Output of a DFT surrogate for known or invented materials (not first-principles results):

According to ML-r²SCAN+rVV10 with HSE06 band edges, the Al(111)/zircon-structured ZrSiO4(100) interface has an n-type SBH of 1.45 eV.

According to ML-r²SCAN+rVV10 with HSE06 band edges, the Pt3Sn(111)/β-YF3-structured YF3(010) interface has an n-type SBH of 4.38 eV.

According to ML-r²SCAN+rVV10 with HSE06 band edges, Os(0001) on YF3(001) (β-YF3 structure) has an n-type SBH of 4.53 eV.

According to ML-r²SCAN+rVV10 with HSE06 band edges, TiN(001) on MgWO4(−111) (wolframite structure) has an n-type SBH of 0.43 eV.

According to ML-r²SCAN+rVV10 with HSE06 band edges, the Zn(0001)/HfO2(001) (baddeleyite type) interface has an n-type SBH of 1.33 eV.

At the ML-r²SCAN+rVV10 with HSE06 band edges level, the TiN(001)/rock salt-structured KBr(001) interface shows an n-type SBH of 1.36 eV.

According to ML-r²SCAN+rVV10 with HSE06 band edges, Ir(001) on BaF2(111) (fluorite structure) has an n-type SBH of 4.16 eV.

At the ML-r²SCAN+rVV10 with HSE06 band edges level, the Al(001)/SrO-terminated cubic perovskite-structured SrTiO3(001) interface shows an n-type SBH of 0.09 eV.

At the ML-r²SCAN+rVV10 with HSE06 band edges level, Cu3Au(111) on PbF2(111) (fluorite structure) shows an n-type SBH of 2.41 eV.

According to ML-r²SCAN+rVV10 with HSE06 band edges, Rh(111) on Y2O3(110) (bixbyite structure) has an n-type SBH of 2.73 eV.

At the ML-r²SCAN+rVV10 with HSE06 band edges level, the Ir(111)/rock salt-structured KBr(001) interface shows an n-type SBH of 3.00 eV.

According to ML-r²SCAN+rVV10 with HSE06 band edges, the K(110)/wurtzite-structured GaN(10−10) interface has an n-type SBH of 0.79 eV.

At the ML-r²SCAN+rVV10 with HSE06 band edges level, the Pb(111)/orthorhombic perovskite-structured SrHfO3(001) interface shows an n-type SBH of 2.07 eV.

According to ML-r²SCAN+rVV10 with HSE06 band edges, the CuPd(110)/β-YF3-structured YF3(001) interface has an n-type SBH of 4.82 eV.

At the ML-r²SCAN+rVV10 with HSE06 band edges level, Pd(001) on KCl(110) (rock salt structure) shows an n-type SBH of 2.85 eV.

According to ML-r²SCAN+rVV10 with HSE06 band edges, the Al3Sc(111)/fluorite-structured CeO2(111) interface has an n-type SBH of 0.70 eV.

At the ML-r²SCAN+rVV10 with HSE06 band edges level, Sn(100) on Ta2O5(111) (B-type pentoxide structure) shows an n-type SBH of 0.98 eV.

At the ML-r²SCAN+rVV10 with HSE06 band edges level, the Mo(110)/ZrO2(110) (polar orthorhombic hafnia type) interface shows an n-type SBH of 1.60 eV.

At the ML-r²SCAN+rVV10 with HSE06 band edges level, the Hf(0001)/Ca-terminated orthorhombic perovskite-structured CaZrO3(010) interface shows an n-type SBH of 0.83 eV.

At the ML-r²SCAN+rVV10 with HSE06 band edges level, the Pb(001)/X2 oxyorthosilicate-structured Y2SiO5(−111) interface shows an n-type SBH of 2.97 eV.

At the ML-r²SCAN+rVV10 with HSE06 band edges level, the Zn(0001)/rutile-structured ZnF2(110) interface shows an n-type SBH of 0.63 eV.

According to ML-r²SCAN+rVV10 with HSE06 band edges, La(001) on Si3N4(10−10) (β-silicon nitride structure) has an n-type SBH of 3.06 eV.

At the ML-r²SCAN+rVV10 with HSE06 band edges level, the NiAl(110)/wurtzite-structured ZnO(11−20) interface shows an n-type SBH of -0.07 eV.

According to ML-r²SCAN+rVV10 with HSE06 band edges, the K(110)/cubic perovskite-structured KMgF3(110) interface has an n-type SBH of 1.70 eV.